ML estimates for real and hypothetical materials (not calculations):

Ti3Ba4O10 in No. 139 was studied in ML-r2SCAN, where its C11 equals 269 GPa.